At the ML-r2SCAN with HSE06 band edges level, antisite Mg on the Ta sublattice in Ta2Mg3Se8 (space group Pbam, no. 55) (remark: further charges may be stable) shows a transition level above valence band (0/-1) of 0.53 eV.